Estimated by a model fitted to DFT

Task: estimate the ML-HSE06 result for a nearest-neighbor pair of a Na atom at an interstitial site and In on the Zn site in zinc-blende ZnSe (space group F-43m).
Answer: binding energy (positive if they attract) (In_Zn(+1) + Na_i(+1) → In_Zn–Na_i(+2)) -0.36 eV

Q: What does estimated HSE06 give for one W atom in place of a host Ge atom immediately neighbouring B at a site normally held by Ge in quartz-type GeO2?
A: The complex binding energy with E_F at mid-gap is 1.85 eV.

Q: What does ML-estimated HSE06 give for Ta on interstitial sites in the +3 charge state in WSe2 (space group P63/mmc) (bulk 2H)?
A: The migration barrier is 1.68 eV.

Task: estimate the estimated HSE06 result for Lu in place of one Hf atom next to a Mg atom occupying a Hf site in monoclinic HfO2.
Answer: binding energy (positive if they attract) (between neutral defects) 0.86 eV

Q: What does surrogate HSE06 give for the C_O-Lu_Cu complex in cuprite Cu2O?
A: The binding energy of the 0 complex is 2 eV.

Q: What does surrogate HSE06 give for Lu occupying one Al site adjacent to C at a site normally held by O in α-Al2O3?
A: The fixed-charge binding energy (q = -1) is 0.07 eV.

Q: What does surrogate HSE06 give for Ni_Ga–V_Ga pair, q = -3 in Ga2O3 (β-phase)?
A: The long-range migration barrier is 1.94 eV.

Task: estimate the ML-estimated HSE06 hybrid DFT result for Li on W's site next to interstitial vanadium (V, which isn't a vacancy) in 2H-WS2 (space group P63/mmc).
Answer: pair binding energy for neutral defects (energy released on pairing) 4 eV

Q: What does surrogate HSE06 give for the C_Ga-Cr_i complex in CuAu-type InGaAs2 (an ordered alloy)?
A: The binding energy (positive if they attract) (C_Ga(+1) + Cr_i(+1) + 2 e⁻ → C_Ga–Cr_i(0)) is 0.3 eV.

Task: estimate the ML-predicted HSE06 result for the Sc_Si-Li_i complex in α-quartz SiO2 (remark: shallow levels aren't counted).
Answer: E_C − ε(+1/0) 7.21 eV

Q: What does ML-predicted HSE06 give for a Si atom occupying an In site beside Cl at a P site in zinc-blende InP (remark: shallow levels aren't counted)?
A: The ε(+3/+1) − E_V is 0.6 eV.

Task: estimate the ML-estimated HSE06 result for substitutional Y on the Si site adjacent to a vacancy left by a missing O atom in Si2N2O (space group Cmc21).
Answer: pair binding energy (Y_Si(-1) + v_O(-1) → Y_Si–v_O(-2)) 0.54 eV